ML-DFT (r2SCAN) gives amorphous Si38Al37Ta25 oxynitride with 21% N (remark: a learned potential made the glass) a predicted gap with tail states of 2.9 eV.
ML-r²SCAN+U on a learned potential's paths predicts that Ba migration by the vacancy mechanism in BaY2O4 (Cmcm) (charge: 2, path: the easiest) has a migration barrier of 1.0 eV.